Estimates for ideal, clean interfaces

AlB2-type YSi2(11-20) grown on Ge(111)
functional: ML-r2SCAN+rVV10
remark: this method failed a lab check: work of separation
work of separation: 1.49 J/m²

Ta3Al2C(110) grown on LaMg(100)
functional: ML-r2SCAN+rVV10
work of separation: 2.86 J/m²

Au(100) grown on Ba4As2O(110)
functional: ML-r2SCAN+rVV10
remark: this method failed a lab check: work of separation
work of separation: 1.34 J/m²

R-3m MgCN2(01-12) on Pna21 CdP2(010)
functional: ML-r2SCAN+rVV10
work of separation: 0.35 J/m²

LiNbO2(0001) grown on Ag2SeO4(001)
functional: ML-r2SCAN+rVV10
work of separation: 1.07 J/m²

V3B2(201) grown on YGe(111)
functional: ML-r2SCAN+rVV10
work of separation: 3.11 J/m²

MgPd(110) grown on LaH2(111)
functional: ML-r2SCAN+rVV10
work of separation: 1.57 J/m²

F-43m BeTe(111)B on P-3m1 MgBe2N2(0001)
functional: ML-r2SCAN+rVV10
work of separation: 0.78 J/m²